crystal, symmetry, theory, resistivity times mean free path [×10⁻¹⁶ Ω m²]
CaMn2GeAs, I4mm, ML-r²SCAN, 46.7